Machine-learning estimates, not calculations

[estimated hybrid DFT (HSE06)] ferroelectric orthorhombic HfO2, V_{Hf}-Br_{O} associate: binding energy (positive if they attract) (Br_O(+1) + v_Hf(-2) → Br_O–v_Hf(-1)) = 3.23 eV
[surrogate DFT (r2SCAN)] Al2O3 in R-3c, P migration by the interstitial mechanism, corundum, charge +3: migration barrier = 2.77 eV